Estimated by a model fitted to DFT

| compound | space group | case | functional | remark | result |
|---|---|---|---|---|---|
| GaP | - | interstitial Ta diffusion, charge state +1 | ML-estimated r2SCAN | - | migration barrier 1.61 eV |
| GaAs | - | complex of Sn substituting for Ga and Ti substituting for Ga (SnGa–TiGa) | estimated HSE06 | shallow levels aren't counted | (+2/+1) level's depth below the conduction band minimum 0.94 eV |
| rutile SnO2 | - | complex of Ca substituting for Sn and Ga substituting for Sn (CaSn–GaSn) | ML-HSE06 | shallow levels aren't counted | (+1/0) level relative to the valence band maximum 0.44 eV |
| ZnS | F-43m | interstitial Hf diffusion, zinc-blende, charge state +2 | ML-HSE06 | - | migration barrier 1.4 eV |
| 4H-SiC | P63mc | Ge on Si's site next to interstitial K | ML-estimated HSE06 | - | complex binding energy (energy cost of separating the pair) for neutral defects 0.07 eV |
| β-Ga2O3 | C2/m | complex of Sc substituting for Ga and a C interstitial defect (Sc_Ga–C_i) | surrogate HSE06 | - | complex binding energy (energy cost of separating the pair) for Sc_Ga⁰ + C_i⁺² → (Sc_Ga-C_i)⁺² 0.07 eV |
| Ge | - | complex of Si at a substitutional site and vanadium at a substitutional site | ML-HSE06 | - | complex binding energy (energy cost of separating the pair) for neutral defects -0.02 eV |
| Sc2O3 | Ia-3 | interstitial F diffusion, bixbyite, charge state +1 | ML-predicted r2SCAN | - | migration barrier 2.27 eV |
| cubic diamond (C) | - | complex of a C vacancy and a Co interstitial defect (V_C–Co_i) | ML-predicted HSE06 | shallow levels aren't counted | (0/−1) level's depth below the conduction band minimum 2.83 eV |
| AlN | P63mc | Se migration by the vacancy mechanism, wurtzite, on N's site, paired with a vacancy of N, charge +2 | surrogate HSE06 | - | migration barrier 4.87 eV |
| anatase (TiO2) | - | complex of Li substituting for Ti and a Na interstitial defect (Li_Ti–Na_i) | ML-HSE06 | shallow levels aren't counted | (+1/0) level's depth below the conduction band minimum 2.46 eV |
| theta-Al2O3 | - | complex of Ag substituting for Al and a Mn interstitial defect (Ag_Al–Mn_i) | ML-estimated HSE06 | shallow levels aren't counted | (−1/−2) level relative to the valence band maximum 5.56 eV |
| monoclinic HfO2 | P2_1/c | complex of Ni substituting for Hf and Sr substituting for Hf (NiHf–SrHf) | ML-HSE06 | shallow levels aren't counted | (0/−1) level's depth below the conduction band minimum 4.38 eV |
| CuAu-type InGaAs2 | - | complex of Ta substituting for Ga and an O interstitial defect (Ta_Ga–O_i), ordered alloy phase | ML-HSE06 | - | complex binding energy (energy cost of separating the pair) for Ta_Ga⁰ + O_i⁰ → (Ta_Ga-O_i)⁰ 0.35 eV |
| CaF2 | Fm-3m | interstitial N diffusion, fluorite-type, charge state -3 | ML-HSE06 | - | migration barrier 1.77 eV |
| InP | - | complex of Al substituting for In and a vanadium interstitial defect | ML-predicted HSE06 | - | complex binding energy (energy cost of separating the pair) for Al_In⁰ + vanadium_i⁺¹ → (Al_In-vanadium_i)⁺¹ 0.17 eV |